Machine-learning estimates, not calculations

* α-quartz SiO2, Ge occupying one Si site next to Li at an interstitial site: ML-estimated HSE06 reaction energy gain for Ge_Si(0) + Li_i(+1) → Ge_Si–Li_i(+1) 0.02 eV
* InP (indium monophosphide), diffusion of interstitial vanadium, neutral charge state: estimated r2SCAN migration barrier 1.03 eV
* rutile SnO2 (space group P42/mnm), Al_Sn-K_Sn complex: ML-estimated HSE06 energy gain upon Al_Sn(+1) + K_Sn(+1) → Al_Sn–K_Sn(+2) 1.48 eV
* 4H-SiC (space group P63mc), Al_Si-Be_i pair: ML-estimated HSE06 binding energy of the complex formed via Al_Si(-1) + Be_i(+2) → Al_Si–Be_i(+1) 1.57 eV
* wurtzite ZnO, Ag at a site normally held by Zn with an interstitial Ni atom as its nearest neighbour: ML-estimated HSE06 (remark: shallow levels aren't counted) transition level above valence band (+1/0) 1.41 eV
* c-elemental silicon, substitutional Ga adjacent to substitutional vanadium: estimated HSE association energy (positive = bound) for neutral pair from neutral constituents 1.44 eV
* fcc Al, F substituting Al and migrating via a Al vacancy: ML-r2SCAN migration enthalpy 0.88 eV
* wurtzite BeO (space group P63mc), Sr_Be substitution next to a Ni interstitial: estimated HSE06 binding energy (positive if they attract) (Sr_Be(0) + Ni_i(+1) → Sr_Be–Ni_i(+1)) 0.43 eV
* anatase TiO2, Na occupying one Ti site adjacent to Zn at a site normally held by Ti: ML-estimated HSE06 binding energy (positive if they attract) (between neutral defects) 0.94 eV
* zircon, ZrSiO4, Y at a site normally held by Zr and F substituting for O side by side: ML-HSE06 binding energy in the neutral charge state 6.09 eV
* monoclinic ZrO₂, vanadium interstitial paired with a Co interstitial: surrogate HSE06 binding energy for Coᵢ⁺ + vanadiumᵢ⁺ ⇌ (Coᵢ-vanadiumᵢ)²⁺ (positive = bound) 0.27 eV
* SiGe, ordered as zinc blende (the real alloy is random), H at an interstitial site directly beside one S atom in place of a host Ge atom: ML-HSE06 Fermi-level-dependent binding energy at mid-gap 1.45 eV